* tetragonal Pt3Ge(101)/trigonal AlPO4(10-10) interface: ML-r²SCAN+rVV10 (remark: this method failed a lab check) work of separation 0.64 J/m²